One useful number: LaNbBaMgO6 has an ML-estimated fundamental gap of 3.31 electron volts.
One useful number: KNiI3 has an ML-estimated fundamental gap of 1.04 electron volts.
One useful number: BiLiOTe (P4/nmm) has an ML-estimated fundamental gap of 0.71 electron volts.
One useful number: CaSiS3 (Pm-3m) has an ML-estimated fundamental gap of 3.03 electron volts.
One useful number: AgEr2Br5 has an ML-estimated fundamental gap of 2.86 electron volts.
One useful number: RbK2P has an ML-estimated fundamental gap of 1.48 electron volts.
One useful number: InHg4As1.79I4.21 has an ML-estimated fundamental gap of 1.81 electron volts.
One useful number: Cs3Er3Sb4S16 has an ML-estimated fundamental gap of 2.03 electron volts.